Task: estimate the ML-hybrid DFT (HSE06) result for S2O3 (0001) (space group No. 167) (from the bulk band edges).
Answer: ionisation energy 6.83 eV